Approximate values: calculated results with some random noise added.

If approximate HSE06 is used for Be on Ga's site next to Cl on O's site in β-Ga2O3 (C2/m), the resulting transition level below conduction band (+2/+1) is about 3.59 eV.
Applied to a C_i-As_Si pair in 4H-carborundum (P63mc), approximate HSE06 gives the binding energy (positive if they attract) (between neutral defects) as about 1.33 eV.
For reference, the approximate r²SCAN segregation energy (from the interior of Si) for Mg substituting for Ge or Si at the Ge/Si(001) heterointerface (sheet concentration of 0.84×10¹⁴ atoms/cm²) is about -0.98 eV.
Estimated work of separation for Fd-3m MgSc2S4(110) on Pca21 ZrO2(110) (approximate r2SCAN+rVV10): about 1.66 J/m².
The approximate HSE06 result for the binding energy (positive if they attract) (between neutral defects) of a Si_Ge-Hf_Ge pair in quartz-type germanium(IV) oxide is about 0.50 eV.
The approximate r²SCAN lowest energy found relative to the nearest pair (charge +3, 3.9 Å apart) for F on O's site next to a vacancy of O in rutile TiO2 (P42/mnm) (remark: sensitive to the host's soft mode; F_O–v_O(+3) may not be converged) is 0.77 eV.
The approximate HSE06 functional places the binding energy (positive if they attract) (between neutral defects) for a H_i-V_Ge pair in germanium at about 1.61 eV.
Approximate HSE06 with spin–orbit coupling electron barrier from the first layer into the second for an In0.5625Al0.4375P/AlAs0.875P0.125 heterostructure, pseudomorphic on In0.5625Al0.4375P(001): about -0.5 eV.
For Re(0001) on BaWO4(001) (scheelite structure) (remark: this method failed a lab check: a work of adhesion's change between two substrates), we find the approximate r2SCAN+rVV10 work of separation to be 1.4 J/m².
At the approximate r2SCAN (VASP, relaxed) level, the segregation energy from the bulk for the P_Si defect coordinated to 2 Ge and 2 Si at site 1 in plane 1 of Si0.5Ge0.5/a-Ti0.33(Si,Ge)0.67 junction sample 2 is -0.94 eV.
In this work, the binding energy (positive if they attract) (between neutral defects) for a F_O-Al_Zn pair in monoclinic indium gallium zinc oxide (P2/m, chemically ordered alloy) at the approximate HSE06 level is about -0.81 eV.
Going by approximate HSE06, the top of the highest hop in which the guest moves for Al migration by the vacancy mechanism in ZnS (F-43m, zinc-blende, on Zn's site, paired with a vacancy of Zn, charge -1) should be 1.75 eV.
The predicted binding energy (positive if they attract) (between neutral defects) for Ga on Si's site next to Mg on Si's site in 4H-SiC (P63mc), using approximate HSE06, is 0.6 eV.
Property: segregation energy (from the interior of Al0.5Ga0.5As); system: F as an interstitial at the interface of Al0.5Ga0.5As on GaAs(001) (1.56×10¹⁴ per cm²); approximate r²SCAN value: -0.09 eV.
In the case of a MgS0.8125Se0.1875/Hg0.125Zn0.875S0.125Se0.875 heterostructure, pseudomorphic on GaAs(001), the hole barrier from the first layer into the second from approximate HSE06 with spin–orbit coupling is about -1.21 eV.
Turning to lithium interstitial migration in ordered zinc-blende GaInAs2 (P-4m2, +1 charge state), the approximate HSE06 migration barrier (within the (0 0 1) plane) amounts to about 0.72 eV.
When a V_Mo-F_S pair in 2H-moly disulfide (P63/mmc) is treated with approximate HSE06, the transition level below conduction band (-1/-2) is about 0.38 eV.
